A fitted model's guesses for known or invented materials (not calculations).

Crystal, Functional, Remark, Mass per unit volume [g/cm3]
amorphous Al0.68Si0.12P0.11Sr0.09Ox, ML-r2SCAN+rVV10, a learned potential made the glass, 3.03
amorphous Ta64W29Mo7 oxide, ML-r2SCAN+rVV10, a learned potential made the glass, 6.51
amorphous Sn0.66Zn0.23W0.11Ox, ML-r2SCAN+rVV10, a learned potential made the glass, 6.50
amorphous Si60N31Al9 oxide, ML-r2SCAN+rVV10, a learned potential made the glass, 2.61
amorphous Ga0.79La0.14Zn0.07Ox, ML-r2SCAN+rVV10, a learned potential made the glass, 5.41
amorphous Co0.93P0.07, ML-DFT (r2SCAN), a learned potential made the glass, 8.63
amorphous Se0.53Ga0.33Ge0.14, ML-r2SCAN+rVV10, a learned potential made the glass, 4.84
amorphous Ge0.68Se0.25Sn0.07, ML-r2SCAN+rVV10, a learned potential made the glass, 5.18
amorphous Se0.45Ta0.35Te0.14Sb0.06, ML-r2SCAN+rVV10, a learned potential made the glass, 8.18
amorphous boron oxynitride (BON0.333), ML-r2SCAN+rVV10, a learned potential made the glass, 2.05
amorphous Si8Se92, ML-r2SCAN+rVV10, a learned potential made the glass, 3.99
amorphous Ba0.87S0.13, ML-r2SCAN+rVV10, a learned potential made the glass, 4.45
amorphous tin indium zinc oxide (Sn0.76In0.14Zn0.1O1.83), ML-r2SCAN+rVV10, a learned potential made the glass, 6.57
amorphous Co0.51Al0.26Cr0.12B0.11, ML-DFT (r2SCAN), a learned potential made the glass, 6.50
amorphous Fe61P20B19, ML-DFT (r2SCAN), a learned potential made the glass, 6.63
amorphous Fe0.5Co0.46Zr0.04, ML-DFT (r2SCAN), a learned potential made the glass, 8.14
amorphous zirconium aluminum oxynitride (Zr0.94Al0.06O0.343N1.085), ML-r2SCAN+rVV10, a learned potential made the glass, 5.47
amorphous lithium aluminum yttrium oxynitride (Li0.46Al0.33Y0.21O0.836N0.136), ML-r2SCAN+rVV10, a learned potential made the glass, 3.39
amorphous Sb14Se86, ML-r2SCAN+rVV10, a learned potential made the glass, 4.58
amorphous Ge49Sb16Se35, ML-r2SCAN+rVV10, a learned potential made the glass, 5.12
amorphous Hf0.47Ba0.33La0.2Ox, ML-r2SCAN+rVV10, a learned potential made the glass, 7.08
amorphous In0.51Ge0.37Zr0.12Ox, ML-r2SCAN+rVV10, a learned potential made the glass, 5.81
amorphous W96Mo4, ML-DFT (r2SCAN), a learned potential made the glass, 16.65
amorphous Cu67Mg33 oxynitride with 29% N, ML-r2SCAN+rVV10, a learned potential made the glass, 4.57
amorphous Hf85Co15 oxide, ML-r2SCAN+rVV10, a learned potential made the glass, 9.16
amorphous Se0.52Si0.27Zr0.21, ML-r2SCAN+rVV10, a learned potential made the glass, 4.14
amorphous Ga49Sn26Zn25 oxide, ML-r2SCAN+rVV10, a learned potential made the glass, 5.78
amorphous Si0.62Al0.25La0.13Ox, ML-r2SCAN+rVV10, a learned potential made the glass, 3.03
amorphous Se0.45As0.32Ca0.23, ML-r2SCAN+rVV10, a learned potential made the glass, 4.21
amorphous Fe0.66B0.14Ba0.11Zr0.09, ML-DFT (r2SCAN), a learned potential made the glass, 6.40
amorphous Al0.37Hf0.26La0.19Sr0.18Ox, ML-r2SCAN+rVV10, a learned potential made the glass, 5.76
amorphous Cu55Ta39Ti6 oxide, ML-r2SCAN+rVV10, a learned potential made the glass, 6.86